Approximate values from a learned model (not calculations):

[an ML model of a dielectric-dependent hybrid + spin-orbit coupling] β-Al0.5Ga1.5O3/β-Al1.25In0.25Ga0.5O3 on β-AlGaO3(010) (remark: this method failed a lab check): electron barrier from the first layer into the second = 0.2 eV
[an ML model of a dielectric-dependent hybrid + spin-orbit coupling] PbSnO3/BiInO3 heterojunction grown on LaGaO3(001) (remark: this method failed a lab check): electron barrier from the first layer into the second = 0.7 eV